{"formula": "monoclinic Ga2 O5 Si1", "sg": "P21/m", "xc": "ML-HSE06", "electronic permittivity": 3.0}
{"formula": "KHf2(AsO4)3", "sg": "R-3c", "xc": "ML-r²SCAN", "electronic permittivity": 2.9}
{"formula": "Sn2Ge3S6", "sg": "P-1", "xc": "ML-r²SCAN", "electronic permittivity by r2SCAN": 9}
{"formula": "Mg2Mo3O8", "sg": "P63mc", "xc": "ML-HSE06, on the structure from r2SCAN", "electronic permittivity": 5.2}
{"formula": "trigonal Mg3 S1 Te2", "sg": "P3m1", "xc": "ML-r²SCAN", "electronic permittivity by r2SCAN": 4.7}
{"formula": "monoclinic Cr2 Ga1 H1 O8", "sg": "C2/m", "xc": "ML-r²SCAN", "electronic permittivity": 3.8}
{"formula": "cubic Cr2 Ga3 O12 Y3", "sg": "Ia-3d", "xc": "ML-HSE06, on the structure from r2SCAN+U", "electronic permittivity": 3.9}
{"formula": "tetragonal Gd3 H8 Lu4 O8 Sc1", "sg": "P-4", "xc": "ML-r²SCAN", "electronic permittivity": 4.8}
{"formula": "monoclinic Al1 Hf2 O8 Ta1", "sg": "P2", "xc": "ML-HSE06", "electronic permittivity": 4.2}
{"formula": "MnPd2O7", "sg": "P21", "xc": "ML-r2SCAN+U", "electronic permittivity": 13}
{"formula": "monoclinic silver diphosphide", "sg": "P21/c", "xc": "ML-r2SCANh", "electronic permittivity": 11}
{"formula": "monoclinic yttrium phosphate", "sg": "P21/c", "xc": "ML-HSE06", "electronic permittivity": 3.1}
{"formula": "triclinic Ba1 Co2 O14 V4", "sg": "P-1", "xc": "ML-HSE06", "electronic permittivity": 4.2}
{"formula": "monoclinic Li1 S5 Si1 Sr1 U1", "sg": "Cc", "xc": "ML-HSE06", "electronic permittivity": 5.4}
{"formula": "GeSeS", "sg": "I212121", "xc": "ML-r²SCAN", "electronic permittivity by r2SCAN": 6.0}
{"formula": "triclinic C9H12N4O3", "sg": "P-1", "xc": "ML-r²SCAN", "electronic permittivity by r2SCAN": 2.8}
{"formula": "monoclinic diphosphorus tetrachloride", "sg": "P21/c", "xc": "ML-r²SCAN", "electronic permittivity": 3.5}
{"formula": "Nd2TiO5", "sg": "Pnma", "xc": "ML-HSE06", "electronic permittivity": 3.9}
{"formula": "monoclinic Ba2 Ge3 S8", "sg": "P21", "xc": "ML-r²SCAN", "electronic permittivity": 4.9}
{"formula": "CdGaP3H6O13", "sg": "R3c", "xc": "ML-r²SCAN", "electronic permittivity": 2.6}
{"formula": "orthorhombic Ca1 O2 Zn1", "sg": "Pmmn", "xc": "ML-r²SCAN", "electronic permittivity by r2SCAN": 4.2}
{"formula": "monoclinic B1 Cl1 N2 Sr2", "sg": "C2/c", "xc": "ML-r²SCAN", "electronic permittivity": 3.4}
{"formula": "Hg3Zn5Se8", "sg": "Pm", "xc": "ML-HSE06", "electronic permittivity": 7.1}
{"formula": "LiCr(C2N4)2·2H2O", "sg": "C2/m", "xc": "ML-HSE06", "electronic permittivity": 2.9}